At the ML-DFT-r2SCAN level, a-HfO₂ with a Zn₃Sc metal gate (remark: a learned potential made the glass; this method failed a lab check) shows an effective work function of 3.49 eV. According to ML-DFT-r2SCAN, Al3Hf on amorphous ZrO2 (remark: a learned potential made the glass; this method failed a lab check) has an effective work function of 3.68 eV. At the ML-DFT-r2SCAN level, a-HfO₂ with an AgNb metal gate (remark: a learned potential made the glass; this method failed a lab check) shows an effective work function of 3.83 eV. According to ML-DFT-r2SCAN, a-HfO₂ with a crystalline MoZrC₂ metal gate, with 7 interfacial O atoms per nm² (remark: a learned potential made the glass; this method failed a lab check) has an effective work function of 4.11 eV. At the ML-DFT-r2SCAN level, a-Al₂O₃ with a crystalline V₃Ru metal gate (remark: a learned potential made the glass; this method failed a lab check) shows an effective work function of 4.13 eV. At the ML-DFT-r2SCAN level, a-SiO₂ with a BeHf metal gate (remark: a learned potential made the glass; this method failed a lab check) shows an effective work function of 3.71 eV. According to ML-DFT-r2SCAN, a-HfSiO₄ with a Co metal gate (remark: a learned potential made the glass; this method failed a lab check) has an effective work function of 4.47 eV. According to ML-DFT-r2SCAN, Be3Ti on amorphous HfSiO4 (remark: a learned potential made the glass; this method failed a lab check) has an effective work function of 3.94 eV.